{"formula": "wurtzite-stannite Cu2ZnGeSe4", "case": "vacancy on the Cu sublattice (V_Cu), in the growth that favours it most", "xc": "ML-r²SCAN with HSE06 band edges", "remark": "further charges may be stable", "formation energy (charge -1, Fermi level at VBM) [eV]": 0.6}
{"formula": "Ba2Mg(BO3)2", "sg": "R-3m", "case": "Cl on O's site, in the growth that favours it most", "xc": "ML-r²SCAN with HSE06 band edges", "remark": "further charges may be stable", "formation energy (charge -1, Fermi level at VBM) [eV]": 8.2}